| formula | method | remark | electron barrier [eV] |
|---|---|---|---|
| TaPd3/BAs (001) metal-semiconductor junction | ML-r²SCAN with HSE06 band edges | this method failed a lab check | 1.4 |
| PdGa/AlGaSb2 (110) metal-semiconductor junction | ML-r²SCAN with HSE06 band edges | this method failed a lab check | 0.5 |
| V3Si/H-terminated diamond (111) metal-semiconductor junction | ML-r²SCAN with HSE06 band edges | this method failed a lab check | 4.8 |
| Ti2Cu3/CdS (0001) metal-semiconductor junction | ML-r²SCAN with HSE06 band edges | this method failed a lab check | -0.2 |
| VNi3/Ge (111) metal-semiconductor junction | ML-r²SCAN with HSE06 band edges | this method failed a lab check | 0.6 |
| Nb3Au2/AlN (0001) metal-semiconductor junction | ML-r²SCAN with HSE06 band edges | this method failed a lab check | 2.5 |
| Y5Sn3 on CdZnTe2(001) | ML-r²SCAN with HSE06 band edges | this method failed a lab check | 0.3 |
| VCoSi/CdSe (0001) metal-semiconductor junction | ML-r²SCAN with HSE06 band edges | this method failed a lab check | -0.4 |
| CoPt/In2AsP (001) metal-semiconductor junction | ML-r²SCAN with HSE06 band edges | this method failed a lab check | 0.1 |
| NiGa/Si (111) metal-semiconductor junction | ML-r²SCAN with HSE06 band edges | this method failed a lab check | 0.6 |
| HfNi2Ga/InAlP2 (001) metal-semiconductor junction | ML-r²SCAN with HSE06 band edges | this method failed a lab check | 1.0 |
| VB2/InGaAs2 (001) metal-semiconductor junction | ML-r²SCAN with HSE06 band edges | this method failed a lab check | -0.1 |
| VPt2 on CdSe(0001) | ML-r²SCAN with HSE06 band edges | this method failed a lab check | -0.2 |
| Ru2B3/AlN (0001) metal-semiconductor junction | ML-r²SCAN with HSE06 band edges | this method failed a lab check | 2.7 |
| W2B on InAlP2(001) | ML-r²SCAN with HSE06 band edges | this method failed a lab check | 1.0 |
| TiNi2Ga on 3C-SiC(001) | ML-r²SCAN with HSE06 band edges | this method failed a lab check | 0.5 |